These calculated values have been blurred a little, so none is exact.

For Sr-doped Mo at 800 K, the ΔG_seg at grain boundaries expected from approximate DFT (r2SCAN) is -2.44 eV.
The predicted pair binding energy (positive means attraction) for Al_Zr^{0} + Sc_Zr^{0} -> (Al_Zr-Sc_Zr)^{0} for the Sc_Zr-Al_Zr associate in m-ZrO2 (remark: the host may rearrange around Al_Zr–Sc_Zr(0)), using approximate hybrid DFT (HSE06), is about 1.36 eV.
In the case of the Sr_Zr-Si_Zr associate in monoclinic ZrO2 (P2_1/c, #14), the pair binding energy (positive means attraction) for EF = Ev + Eg/2 from approximate hybrid DFT (HSE06) is about 0.9 eV.
Approximate DFT (r2SCAN) | B substituting for Ge or Si at the Si/Si0.75Ge0.25(001) interface (0.83×10¹⁴ cm⁻²) (remark: the alloy is an ordered stand-in) | segregation energy from bulk Si0.75Ge0.25 | about 0.0 eV
Approximate r²SCAN (Ansatz, on VASP's structure) | sample 13 of Si0.5Ge0.5 contacted by amorphous Ti0.50(Si,Ge)0.50 with the Si atom at site 1 of plane 3 (adjacent to 1 Ge and 3 Si) replaced by B | bulk-to-site segregation energy | about -0.13 eV
This section concerns the Te_Si-Bi_Si associate in diamond cubic Si (Fd-3m, #227), whose minimum energy found with respect to the nearest pair for charge +3 and defect–defect distance 3.85 Å in approximate DFT (r2SCAN) is -0.07 eV.
Method: approximate hybrid DFT (HSE06); property: pair binding energy (positive means attraction) for p-type limit, EF = Ev; structure: the v_S-v_S associate in 2H-MoS2 (P6_3/mmc, #194); value: 0.14 eV.
The table lists the approximate DFT (r2SCAN) barrier to long-range migration in three dimensions for diffusion of the Al_Co-v_Co complex in fluorite-type CoSi2 (Fm-3m, #225) as 3.5 eV.
With exchange and correlation described by approximate hybrid DFT (HSE06), the pair binding energy (positive means attraction) for n-type limit, EF = Ec for the F_i-F_O associate in bixbyite In2O3 (remark: F_i can rearrange into a lower defect) is about 1.22 eV.
Approximate hybrid DFT (HSE06) barrier to long-range migration in three dimensions for Ga migration by the interstitial mechanism in Y2O3 (Ia-3, bixbyite, charge +1): about 0.77 eV.
The approximate DFT (r2SCAN) value of the segregation energy relative to bulk germanium for Te_Ge or Te_Si at the Si0.5Ge0.5/Ge(001) heterointerface (0.78×10¹⁴ cm⁻²) (remark: the alloy is an ordered stand-in) is about -0.13 eV.
